NaCl-type NdSb(100) grown on cubic MgSe(100) / ML-r2SCAN+rVV10 (remark: this method failed a lab check) / work of separation: 0.6 J/m²
cubic ZrN(100) grown on tetragonal Ba2ZnN2(001) / ML-r2SCAN+rVV10 (remark: this method failed a lab check) / work of separation: 1.1 J/m²
orthorhombic IrSi(101) grown on orthorhombic antiperovskite Ba3GeO(010) / ML-r2SCAN+rVV10 (remark: this method failed a lab check) / work of separation: 1.6 J/m²
orthorhombic Sb2S3(101) grown on tetragonal InGaP2(112) [zincblende (110)], fit 2 / ML-r2SCAN+rVV10 (remark: this method failed a lab check) / work of separation: 0.4 J/m²
Cc Ga2Se3(010) on C2/c LuNbO4(110) / ML-r2SCAN+rVV10 (remark: this method failed a lab check) / work of separation: 0.9 J/m²
tetragonal MoSi2(110) grown on D019 Ti3Al(0001) / ML-r2SCAN+rVV10 (remark: this method failed a lab check) / work of separation: 4.6 J/m²
cubic ScB12(100) grown on tetragonal SrS2(100) / ML-r2SCAN+rVV10 (remark: this method failed a lab check) / work of separation: 1.6 J/m²
face-centered cubic Pd(100) grown on orthorhombic TiSi(001), fit 2 / ML-r2SCAN+rVV10 (remark: this method failed a lab check) / work of separation: 4.6 J/m²
cubic CoGa(110) grown on cubic K2O(110) / ML-r2SCAN+rVV10 (remark: this method failed a lab check) / work of separation: 1.0 J/m²
orthorhombic Cu3Ge(100) grown on cubic LaSb(100) / ML-r2SCAN+rVV10 (remark: this method failed a lab check) / work of separation: 1.3 J/m²
cubic perovskite KMgH3(110) grown on orthorhombic LiC(101) / ML-r2SCAN+rVV10 (remark: this method failed a lab check) / work of separation: 0.6 J/m²
tetragonal Ba2ZnN2(101) grown on tetragonal ScVO4(100) / ML-r2SCAN+rVV10 (remark: this method failed a lab check) / work of separation: 0.8 J/m²
tetragonal NiF2(110) grown on orthorhombic AlO2H(100) / ML-r2SCAN+rVV10 (remark: this method failed a lab check) / work of separation: 0.8 J/m²
hexagonal TaS2(0001) grown on rhombohedral InF3(0001) / ML-r2SCAN+rVV10 (remark: this method failed a lab check) / work of separation: 0.2 J/m²
cubic Fe4N(111) grown on monoclinic Ni3Sn4(100) / ML-r2SCAN+rVV10 (remark: this method failed a lab check) / work of separation: 3.4 J/m²
monoclinic TaAs2(20-1) grown on cubic LaB6(111) / ML-r2SCAN+rVV10 (remark: this method failed a lab check) / work of separation: 1.4 J/m²
cubic TiW(111) [bcc (111)] grown on monoclinic In2Ge2O7(010) / ML-r2SCAN+rVV10 (remark: this method failed a lab check) / work of separation: 4.0 J/m²
P2/c LuTaO4(11-1) on C2/m Sc2Si2O7(110), fit 2 / ML-r2SCAN+rVV10 (remark: this method failed a lab check) / work of separation: 1.7 J/m²
cubic HfW2(100) grown on rhombohedral BiFeO3(11-20) / ML-r2SCAN+rVV10 (remark: this method failed a lab check) / work of separation: 4.7 J/m²
monoclinic NbSb2(20-1) grown on HfO2(011) [Pbca] / ML-r2SCAN+rVV10 (remark: this method failed a lab check) / work of separation: 0.8 J/m²
hexagonal Cr2AlC(0001) grown on β-Li3Sb(110) / ML-r2SCAN+rVV10 (remark: this method failed a lab check) / work of separation: 2.4 J/m²
tetragonal Zn3P2(001) grown on cubic Cu3Au(100) / ML-r2SCAN+rVV10 (remark: this method failed a lab check) / work of separation: 2.0 J/m²
Cmcm FeAl6(001) on I-4 ZnAl2Se4(100) / ML-r2SCAN+rVV10 (remark: this method failed a lab check) / work of separation: 1.0 J/m²
tetragonal Dy2O2Te(101) grown on rhombohedral MoS2(0001) / ML-r2SCAN+rVV10 (remark: this method failed a lab check) / work of separation: 0.6 J/m²